Predictions of a model fitted to DFT for real and hypothetical materials

| compound | symmetry | functional | hole mass [m_e] |
|---|---|---|---|
| V₃Gd₃S₈O₄ | C2/c, no. 15 | ML-r2SCAN meta-GGA | 1.7 |
| SrBa5Br12 | C2/m | ML-r²SCAN+rVV10 | 3.1 |
| cesium erbium iodide (Cs₃Er₂I₉) | P6₃/mmc, no. 194 | ML-r²SCAN+rVV10 | 1.2 |
| potassium thallium molybdenum oxide (KTlMo₂O₈) | P-3m1, no. 164 | ML-r2SCAN meta-GGA | 4 |
| Al₄Zn₂Si₅O₁₈ | Cccm, no. 66 | ML-r2SCAN meta-GGA | 6 |
| radium uranium hafnium oxide (Ra₂UHfO₆) | Fm-3m, no. 225 | ML-r²SCAN+U | 6 |
| ZnIn2GeAs4 | I-42m | ML-r²SCAN+rVV10 | 0.4 |
| C₄H₃I₃O₄ | P1, no. 1 | ML-r²SCAN+rVV10 | 2.6 |
| potassium barium tin phosphide (K₄Ba₂SnP₄) | Cc, no. 9 | ML-r²SCAN+rVV10 | 2.1 |
| CaNd2Ga2O7 | Cc | ML-r2SCAN meta-GGA | 2.2 |
| strontium magnesium tin phosphide (SrMg₃SnP₄) | I4₁/a, no. 88 | ML-r2SCAN meta-GGA | 1.0 |
| silver chromium hafnium selenide (AgCrHfSe₄) | Ima2, no. 46 | ML-r2SCAN meta-GGA | 0.5 |